Crystal  Symmetry  Method  Predicted bandgap volume deformation potential αV [eV]
orthorhombic AgZrF5  Pnma  ML-r2SCAN+rVV10  1.12
triclinic Sr3La2Zn2NiO8  P-1  ML-DFT-r2SCAN  0.27
cubic CsFeSe2  Fm-3m  ML-DFT-r2SCAN  0.62
NaBa3NbO6  R-3c  ML-DFT-r2SCAN  -1.19
tetragonal CaCrBr4  I4/mcm  ML-r2SCAN+U  1.21
triclinic C8H12ClN3O  P-1  ML-r2SCAN+rVV10  0.95
monoclinic KLiTiO3  C2/c  ML-DFT-r2SCAN  -0.65
monoclinic Sr2NbVBiIrO12  C2/m  ML-DFT-r2SCAN  0.22
rhombohedral K2BaW2O8  R-3m  ML-DFT-r2SCAN  -0.70
rhombohedral K4CdBi2  R-3m  ML-r2SCAN+rVV10  -1.77
Tl6Ge2TeMo3Se13  I-42m  ML-DFT-r2SCAN  2.33